Estimates, from a fitted model

Each compound, then its ML-estimated mean atomic volume [Å³]
CsNa$_{3}$Er$_{2}$Te$_{5}$ (cesium sodium erbium telluride): 34.4
triclinic BV$_{18}$Cl$_{15}$O (P$\bar{1}$, no. 2): 17.74
monoclinic PPb$_{2}$BrO$_{7}$ (P2$_{1}$/c, no. 14): 15.89
YbEuZr$_{4}$N$_{7}$ (ytterbium europium zirconium nitride): 13.15
PrMnN$_{3}$ (praseodymium manganese nitride): 12.03
CsTeI$_{3}$: 45.7
Fe$_{6}$Te$_{2}$ (iron telluride): 14.89
Ni$_{2}$La$_{2}$BaTe$_{2}$O$_{10}$: 14.54
LaOTeTl: 26.1
CsPH3O3Cl (P21/c): 16.49
Mo$_{0.9}$Ge$_{0.1}$Se$_{2}$: 20.5
La8Tm2Al6IrO26: 12.46
NiH$_{6}$C$_{2}$S$_{2}$O$_{6}$: 10.52
Al$_{6}$O$_{7}$ (aluminum oxide): 10.15
YbSiPt: 18.15
Ba2SiSe3F2: 24.8
BaMgS$_{2}$O$_{7.2}$Br$_{0.8}$: 14.55
cubic Tb$_{0.4}$Ho$_{0.6}$P$_{12}$Os$_{4}$ (Im$\bar{3}$, no. 204): 15.44
Cs$_{3}$H$_{6}$C$_{2}$PO$_{8}$: 14.69
MnNa$_{3}$Cd$_{2}$As$_{3}$ (manganese sodium cadmium arsenide): 22.6
NdH3CNO7: 10.59
Fe$_{2}$V$_{12}$H$_{13}$S$_{2}$NO$_{6}$: 8.69
orthorhombic ZnSiBi$_{2}$N$_{2}$O$_{3}$ (P2$_{1}$2$_{1}$2$_{1}$, no. 19): 14.18
KC2O2Br2H4I: 18.15